Neural-network predictions (not simulated directly).

Within ML-r2SCAN+rVV10, the Ag–Ge antisite pair in Ag2HgGeS4 (I-42m, #121) (charge: 0) is found to have an E_f (close antisite pair) of 2.31 eV. amorphous Si16In7Te77 was studied in ML-r2SCAN with HSE06's shift (remark: a learned potential made the glass; this method failed a lab check), where its predicted Tauc-plot optical bandgap equals 0.85 eV.